compound; space group; theory; E_surf [J/m²]
KNaAuBi(11-2) slab; No. 11; ML-r²SCAN+rVV10; 0.40